Machine-learning estimates, not calculations

HfO2 (Pca21), vacant Hf site paired with a Fe_i interstitial by surrogate HSE06 (remark: shallow levels aren't counted) => transition level below conduction band (-2/-3) 2.15 eV